Surrogate-model predictions

Crystal & Theory & Remark & Work of interfacial separation [J/m²] \\
\hline
YSi$_2$(103) [I4$_1$/amd]/Y$_2$SiO$_5$(11-1) [C2/c] stack & estimated r²SCAN+rVV10 & this method failed a lab check: work of separation & 1.04 \\